Estimated by a model fitted to DFT

Q: What does ML-estimated HSE06 give for a complex of a La_Ga substitution and an O_i interstitial in wurtzite GaN (remark: shallow levels aren't counted)?
A: The 0/-2 level, VBM-referenced is 2.45 eV.

Task: estimate the surrogate HSE06 result for Nb substituting for Si as a nearest neighbour of the B_Si substitutional defect in beta-Si3N4.
Answer: binding energy (positive if they attract) (Fermi level at the valence band's top) 0.29 eV

Q: What does ML-estimated HSE06 give for a single Bi atom replacing C paired with the N_i defect at nearest-neighbour distance in 4H-SiC [P63mc]?
A: The reaction energy gain for Bi_C(+1) + N_i(0) → Bi_C–N_i(+1) is 0.09 eV.

Task: estimate the ML-estimated HSE06 result for the Lu_Hf-Fe_i pair in polar orthorhombic HfO2 (remark: shallow levels aren't counted).
Answer: position of the -1/-3 level above the VBM 5.52 eV

Task: estimate the ML-r2SCAN result for Al_C bound to a nearest-neighbour C vacancy, q = 0 in C (diamond-cubic).
Answer: migration barrier 8.28 eV

Q: What does estimated HSE06 give for Ag on Al's site next to Mg on Al's site in θ-Al2O3 (remark: shallow levels aren't counted)?
A: The E(-1/-2) − E_VBM is 1.86 eV.

Task: estimate the ML-HSE06 result for Ge on Zr's site next to interstitial Na in monoclinic ZrO2 [P21/c].
Answer: energy gain upon Ge_Zr(-2) + Na_i(+1) → Ge_Zr–Na_i(-1) 0.82 eV

Task: estimate the ML-HSE06 result for the O interstitial paired with a single P atom replacing O at nearest-neighbour distance in beta-Ga2O3 [C2/m] (remark: shallow levels aren't counted).
Answer: +3/+1 ionization level above the VBM 2.22 eV

Task: estimate the ML-HSE06 result for the 1NN complex of Se at a site normally held by As with one Fe atom in an interstitial position in zinc-blende GaAs.
Answer: energy lowering upon pairing, Se_As(+1) + Fe_i(0) → Se_As–Fe_i(+1) 0.05 eV